Surrogate-model predictions

According to surrogate r²SCAN+rVV10, ZnAl2Se4(100) covered by NbRh3(100) (remark: this method failed a lab check: work of separation) has a work of separation of 2.24 J/m².

At the surrogate r²SCAN+rVV10 level, Pm-3m ZrRh3(100) on R-3m KErTe2(0001) (remark: this method failed a lab check: work of separation) shows a work of separation of 0.51 J/m².

According to surrogate r²SCAN+rVV10, P63/mmc Ru(10-11) on P-3m1 BaMg2Bi2(10-11) (remark: this method failed a lab check: work of separation) has a work of separation of 1.94 J/m².

At the surrogate r²SCAN+rVV10 level, Zr(0001) covered by W2C(010) shows a work of separation of 5.14 J/m².

At the surrogate r²SCAN+rVV10 level, Fd-3m LiGa(110) on P3121 Te(10-10) (remark: this method failed a lab check: work of separation) shows a work of separation of 1.17 J/m².

According to surrogate r²SCAN+rVV10, La(001) in contact with Si-terminated Mo3Si(110) (remark: this method has passed no lab check, and failed one on pairs that react) has a work of separation of 2.76 J/m².

At the surrogate r²SCAN+rVV10 level, Ga(010) in contact with TiC(110) (remark: this method has passed no lab check, and failed one on pairs that react) shows a work of separation of 3.34 J/m².

At the surrogate r²SCAN+rVV10 level, Fmmm Cs2P3(001) on R-3c Ga2O3(10-11) shows a work of separation of 0.66 J/m².

At the surrogate r²SCAN+rVV10 level, TaIr3(100) covered by LiZn(111) shows a work of separation of 3.76 J/m².

At the surrogate r²SCAN+rVV10 level, AlGa3N4(010) [wurtzite (11-20)] covered by Sc2C(10-10) (remark: this method failed a lab check: work of separation) shows a work of separation of 2.63 J/m².

At the surrogate r²SCAN+rVV10 level, CuAu(101) in contact with C49-type TiSi2(001) (remark: this method has passed no lab check, and failed one on pairs that react) shows a work of separation of 2.65 J/m².

At the surrogate r²SCAN+rVV10 level, Pd(111) in contact with Nb-terminated NbB2(0001) (remark: this method has passed no lab check, and failed one on pairs that react) shows a work of separation of 5.56 J/m².